Machine-learning estimates, not calculations

Within surrogate r²SCAN+rVV10, P63/mmc Ti2AlC(0001) on Pm-3m ErMg(111) is found to have a work of separation of 3.08 J/m².
Ni₃P(100) grown on HgI₂(001) was studied in surrogate r²SCAN+rVV10 (remark: this method failed a lab check: work of separation), where its work of separation equals 1.09 J/m².
TaAs(103) grown on Rb₂P₃(111) was studied in surrogate r²SCAN+rVV10 (remark: this method failed a lab check: work of separation), where its work of separation equals 0.77 J/m².
Within surrogate r²SCAN+rVV10, PtS(101) grown on SrIn₂P₂(0001) is found to have a work of separation of 1.8 J/m².
Within surrogate r²SCAN+rVV10, P63mc MoN(11-20) on I4/mmm In(101) is found to have a work of separation of 2.13 J/m².
NbIr₃(111) grown on SnO₂(101) was studied in surrogate r²SCAN+rVV10 (remark: this method failed a lab check: work of separation), where its work of separation equals 3.04 J/m².
Within surrogate r²SCAN+rVV10, Ba₂BiSbO₆(11-20) grown on CsPbF₃(110) is found to have a work of separation of 0.64 J/m².
ZrRh₃(110) grown on CdP₂(100) was studied in surrogate r²SCAN+rVV10 (remark: this method failed a lab check: work of separation), where its work of separation equals 2.9 J/m².
Within surrogate r²SCAN+rVV10, I41/a AgTcO4(001) on I41/a CaZnF4(001) is found to have a work of separation of 0.79 J/m².
LiO(0001) grown on SrAl₄O₇(100) was studied in surrogate r²SCAN+rVV10, where its work of separation equals 1.02 J/m².
Within surrogate r²SCAN+rVV10, BaHI(001) grown on rhombohedral LaAlO₃(01-12) is found to have a work of separation of 0.26 J/m².
Within surrogate r²SCAN+rVV10, cubic CdS(110) grown on CsPbCl₃(100) is found to have a work of separation of 0.52 J/m².
Within surrogate r²SCAN+rVV10, TiAl₃(101) grown on InTe(110) is found to have a work of separation of 1.79 J/m².
Within surrogate r²SCAN+rVV10, Pm(0001) grown on Nb₄AlC₃(0001) is found to have a work of separation of 3.12 J/m².
Al(111) grown on PdCu₃(110) was studied in surrogate r²SCAN+rVV10, where its work of separation equals 3.42 J/m².
NbPd₃(101) grown on Fe₃Al₂Si₄(001) was studied in surrogate r²SCAN+rVV10, where its work of separation equals 5.07 J/m².